Estimates, from a fitted model

Ca$_{2.99}$Mg$_{0.01}$Sc$_{1.92}$Al$_{0.08}$Si$_3$O$_{12}$ (space group Ia$\bar{3}$d, #230) is associated with an ML-estimated transverse sound velocity of 5.1 km/s.
YNi2TeAsO5 is associated with an ML-estimated band gap of 2.00 electron volts.